# Surrogate-model predictions (not calculations)

ML-HSE06 + SOC predicts that the junction between gallium antimonide and In₀.₈₁₂₅Ga₀.₁₈₇₅As₀.₃₁₂₅P₀.₆₈₇₅ grown on InP₀.₉₃₇₅Sb₀.₀₆₂₅(001) (remark: this method failed a lab check) has a conduction band offset (second layer relative to the first layer) of -0.67 eV. ML-DFT (r2SCAN) gives a (012)-oriented monoclinic Tl₃AlSe₃ surface (#11) an ionization potential (IP) of 4.72 eV. ML-DFT (r2SCAN) gives orthorhombic BaInZn₃ (#63) a bare plasma frequency ωpl of 4.25 eV. ML-r2SCAN+rVV10 gives orthorhombic germanium selenide (100) with an antifluorite sodium telluride (110) overlayer (remark: this method failed a lab check) a work of separation of 0.36 J m-2. ML-r2SCAN with HSE06 band edges predicts that germanium(100) with an Au₅Sn overlayer (remark: this method failed a lab check) has an n-type barrier height of 0.65 eV. ML-DFT (r2SCAN) gives ScAl11Ga2O19 (P-3m1) an E_form of -3.06 eV per atom. ML-DFT (r2SCAN) predicts that Ag and Mg on each other's sites in MgAgP (P-62m) (charge: 0) has an antisite pair formation energy (nearby sites) of 0.82 eV. ML-DFT (r2SCAN) gives tetragonal Th₂SnO₂ (#139) a B0 of 97 GPa. ML-DFT (r2SCAN) gives tetragonal Be₅Zn₇P₈ (#115) an average electron effective mass of 0.37 m₀. ML-r2SCAN+rVV10 with HSE06 band edges predicts that the Ag_In defect in tetragonal ordered AgIn₀.₅Ga₀.₅Se₂ (#82) (in the growth that favours it most) (remark: further charges may be stable) has a defect formation energy at mid-gap of 0.96 eV. ML-DFT (r2SCAN) gives BaRh2In5 (Immm) a B0 of 60 GPa. ML-DFT (r2SCAN) predicts that the V_N× defect in cubic Nb₃La₂N (#213) (N-rich) has a formation energy E_f of 3.82 eV. ML-DFT (r2SCAN) predicts that melt-quenched amorphous Zr₀.₃Ni₀.₂₆B₀.₂₄W₀.₂ (remark: a learned potential made the glass; the modulus is about 15% above a fully relaxed glass's) has a Young's modulus E of 154 GPa. ML-DFT (r2SCAN) predicts that orthorhombic Na₃Pt₉B₅ (#63) has a predicted band gap of 0.00 eV. ML-DFT (r2SCAN) predicts that the Vac_Co× defect in orthorhombic V₂Co₃Ga₃ (#71) (Co-rich) has a formation energy E_f of 0.88 eV. ML-DFT (r2SCAN) predicts that monoclinic GaPSe₂S₂ (#14) has a high-frequency dielectric constant ε∞ of 5.08.